Estimated by a model fitted to DFT

{"compound": "SiO2", "space_group": "P3221", "system": "Cu migration by the interstitial mechanism, α-quartz, charge +2", "method": "surrogate r²SCAN", "migration barrier [eV]": 0.15}
{"compound": "baddeleyite-type hafnium(IV) oxide", "system": "pair made of yttrium at the hafnium position and indium at the hafnium position (Y(Hf)–In(Hf))", "method": "ML-estimated HSE06", "remark": "shallow levels aren't counted", "E(0/−2) - E_VBM [eV]": 1.13}
{"compound": "β-trisilicon tetranitride", "space_group": "P6₃/m", "system": "pair made of the sodium interstitial and magnesium at the silicon position (Naᵢ–Mg(Si))", "method": "ML-HSE06", "remark": "shallow levels aren't counted", "E(0/−1) - E_VBM [eV]": 0.83}
{"compound": "diamond-cubic germanium", "system": "sodium–vacancy pair moving on the germanium sublattice, q=+1", "method": "ML-estimated r²SCAN", "migration barrier [eV]": 1.49}
{"compound": "rock-salt magnesium monoxide", "system": "pair made of strontium at the magnesium position and phosphorus at the magnesium position (Sr(Mg)–P(Mg))", "method": "estimated HSE06", "pairing energy (p-type limit, EF = Ev, > 0 is attractive) [eV]": 0.2}
{"compound": "zircon-type ZrSiO₄", "system": "niobium interstitial migration, q=+5", "method": "surrogate HSE06", "migration barrier [eV]": 1.08}
{"compound": "zinc-blende InP", "space_group": "F-43m", "system": "Na on In's site next to interstitial H", "method": "estimated HSE06", "pairing energy ((Na(In)-Hᵢ)[−1] formed from Na(In)[−2] + Hᵢ[+1], > 0 is attractive) [eV]": 1.3}
{"compound": "2H-WSe2", "space_group": "P63/mmc", "system": "In on W's site next to interstitial N", "method": "ML-HSE06", "pairing energy (neutral defects, > 0 is attractive) [eV]": 1.91}
{"compound": "3C-carborundum", "system": "pair made of zinc at the silicon position and niobium at the silicon position (Zn(Si)–Nb(Si))", "method": "ML-estimated HSE06", "pairing energy ((Nb(Si)-Zn(Si))[0] formed from Nb(Si)[+1] + Zn(Si)[−1], > 0 is attractive) [eV]": 0.75}
{"compound": "2H-aluminium nitride", "system": "pair made of the sodium interstitial and carbon at the nitrogen position (Naᵢ–C(N))", "method": "estimated HSE06", "remark": "shallow levels aren't counted", "E_CBM - E(+2/+1) [eV]": 5.53}
{"compound": "zinc-blende gallium(III) antimonide", "system": "pair made of the lithium interstitial and tin at the gallium position (Liᵢ–Sn(Ga))", "method": "estimated HSE06", "pairing energy ((Sn(Ga)-Liᵢ)[0] formed from Sn(Ga)[+1] + Liᵢ[+1] + 2 e⁻, > 0 is attractive) [eV]": 0}
{"compound": "SrTiO3", "space_group": "I4/mcm", "system": "Ni migration by the interstitial mechanism, tetragonal, charge 0", "method": "ML-estimated HSE06", "migration barrier [eV]": 1.29}
{"compound": "anatase titanium(IV) oxide", "system": "fluorine–vacancy pair moving on the oxygen sublattice, q=+1", "method": "ML-predicted HSE06", "migration barrier [eV]": 2.48}
{"compound": "wurtzite gallium mononitride", "space_group": "P6₃mc", "system": "pair made of interstitial nitrogen and molybdenum at the gallium position (Nᵢ–Mo(Ga))", "method": "ML-estimated HSE06", "remark": "shallow levels aren't counted", "E(+2/+1) - E_VBM [eV]": 1.22}
{"compound": "diamond (carbon)", "system": "pair made of a monovacancy and cadmium on a lattice site (V(C)–Cd(C))", "method": "estimated HSE06", "remark": "shallow levels aren't counted", "E(−2/−3) - E_VBM [eV]": 4.42}
{"compound": "monoclinic gallium sesquioxide", "system": "pair made of lithium at the gallium position and chlorine at the oxygen position (Li(Ga)–Cl(O))", "method": "surrogate HSE06", "pairing energy ((Cl(O)-Li(Ga))[+2] formed from Cl(O)[+1] + Li(Ga)[+1], > 0 is attractive) [eV]": 0.79}